Surrogate-model predictions

monoclinic ZrO2 in P21/c, Cd on Zr's site next to Mg on Zr's site
functional: surrogate HSE06
binding energy for E_F pinned at the host's own trapped hole's level: 0.48 eV

diamond cubic Si in Fd-3m, 1NN complex of the Al_Si substitutional defect with the Ga-on-Si substitution
functional: estimated HSE06
pair binding energy for a Fermi level at the valence band's top: 0.6 eV

HfO2 in Pca21, B migration by the interstitial mechanism, polar orthorhombic, charge -3
functional: estimated r2SCAN
diffusion barrier: 1.35 eV

α-Ge, complex of substitutional P on the Ge site and O on the Ge sublattice at nearest-neighbour separation
functional: surrogate HSE06
E_B (neutral): 1.32 eV

α-quartz SiO2 in P3221, Lu-on-Si substitution immediately neighbouring one C atom in place of a host O atom
functional: ML-predicted HSE06
binding energy (attraction positive) for C_O(0) + Lu_Si(-1) → C_O–Lu_Si(-1): -0.12 eV

SiC in F-43m, vanadium migration by the interstitial mechanism, 3C, charge +2
functional: ML-HSE06
migration barrier: 2.85 eV

zinc-blende AlAs, interstitial F atom in the +1 charge state
functional: surrogate r2SCAN
activation energy for migration: 1.39 eV

β-Ga2O3 in C2/m, carbon atom occupying a gallium site paired with magnesium substituting for gallium
functional: surrogate HSE06
binding energy when E_F lies at the conduction band's bottom: 0.7 eV

GaAs in F-43m, interstitial Pd atoms in charge state 0, zinc-blende
functional: ML-estimated r2SCAN
energy barrier for diffusion (excluding formation): 0.3 eV

wurtzite ZnO in P63mc, Na on Zn's site next to Sr on Zn's site
functional: ML-HSE06
remark: shallow levels aren't counted
transition level above valence band (0/-1): 0.2 eV

quartz-type GeO2, single Ni interstitial and substitutional B on the Ge site side by side
functional: ML-HSE06
remark: shallow levels aren't counted
+1/0 level, VBM-referenced: 3.41 eV

α-Al2O3, Ge_Al substitution next to interstitial Na
functional: ML-predicted HSE06
remark: shallow levels aren't counted
distance of the +2/0 level below the conduction band: 3.11 eV

h-BN in P63/mmc, In_B-Mg_B pair
functional: estimated HSE06
binding energy associated with In_B(0) + Mg_B(0) → In_B–Mg_B(0): 0.88 eV

Si2N2O in Cmc21, diffusing I interstitials in charge state -1, orthorhombic
functional: estimated r2SCAN
migration barrier: 0.73 eV

wurtzite GaN in P63mc, nearest-neighbor pair of a Cl_i interstitial and magnesium on the gallium site
functional: surrogate HSE06
remark: shallow levels aren't counted
-1/-2 charge-state transition energy above the VBM: 3.04 eV

crystalline InGaZnO4, with Ga and Zn ordered in rows, first-neighbour pair formed by Na on the Zn sublattice and the La_In substitutional defect
functional: surrogate HSE06
binding energy (positive if they attract) (Fermi level at the conduction band's bottom): 0.02 eV